Machine-learning estimates, not calculations

ML-estimated hybrid DFT (HSE06) predicts that the F-Se pair (F_N–Se_N) in sinoite (disilicon dinitride oxide) has a binding energy (positive if they attract) (between neutral defects) of 1.18 eV.
ML-estimated hybrid DFT (HSE06) predicts that Sn on B's site next to Zr on B's site in BN in F-43m has a binding energy (positive if they attract) (between neutral defects) of 1.67 eV.
surrogate hybrid DFT (HSE06) predicts that the Al-Mo pair (Al_In–Mo_In) in c-indium sesquioxide has a binding energy (positive if they attract) (Al_In(0) + Mo_In(+2) → Al_In–Mo_In(+2)) of 0.13 eV.
ML-estimated hybrid DFT (HSE06) gives the Pd-Cu pair (Pd_Si–Cu_i) in elemental silicon (Si) a binding energy (positive if they attract) (Pd_Si(-1) + Cu_i(0) → Pd_Si–Cu_i(-1)) of 1.05 eV.